Q: What does ML-r2SCAN+rVV10 give for the Mg(0001)/ruthenium diboride-structured RuB$_{2}$(110) interface (remark: this method failed a lab check)?
A: The reversible work per unit area to separate the interface into two free surfaces is 2.62 J m-2.

Q: What does ML-r2SCANh give for Na$_{3}$POS$_{3}$ (sodium trithiophosphate) in Cmc2$_{1}$, no. 36 (remark: without LO-TO splitting)?
A: The top zone-centre optical mode is 1072 cm-1.

Q: What does an ML model of the study of a defect (r2SCAN, against HSE06's band edges) give for Ge incorporated on the Se sublattice in Np$_{3}$Se$_{5}$ in Pnma, no. 62 (remark: further charges may be stable)?
A: The E$_{f}$(defect) at E$_{F}$ = (E$_{V}$ + E$_{C}$)/2 for the most favorable chemical potentials is 1.53 eV.

Q: What does ML-r2SCAN meta-GGA give for a (100)-oriented Mg$_{2}$NbIrTeO$_{8}$ surface in C2, no. 5?
A: The E$_{vac}$ − E$_{VBM}$ is 4.68 eV.